Machine-learning estimates for real and hypothetical materials (not first-principles results):

Within ML-DFT (r2SCAN), Mg2RhPd2Zn5(111) in P4/mbm is found to have an electron work function of 4.04 eV.
Cr replacing Zn in CuZnGaSe3 in Cm was studied in ML-r2SCAN with HSE06 band edges (remark: further charges may be stable), where its (0/−) acceptor level above the valence band equals 1.17 eV.
Within ML-HSE06 with spin–orbit coupling, In0.25Al0.75As/GaAs0.875Sb0.125 on InP(001) (remark: this method failed a lab check) is found to have a valence-band offset (In0.25Al0.75As minus GaAs0.875Sb0.125) of -0.60 eV.
the interface of Ba0.5Pb0.5SnO3 with K0.5Na0.5Ta0.75Nb0.25O3, strained to LaAl0.75Lu0.25O3 (001) was studied in an ML model of a dielectric-dependent hybrid with spin–orbit coupling (remark: this method failed a lab check), where its conduction-band offset (K0.5Na0.5Ta0.75Nb0.25O3 minus Ba0.5Pb0.5SnO3) equals 0.04 eV.